- (100) ZrGe7O16 surface (P2): ML-r²SCAN surface energy per unit area 1.0 J/m^2
- (101) Zr2Ir2InSb surface (I-42d): ML-r²SCAN surface energy per unit area 1.8 J/m^2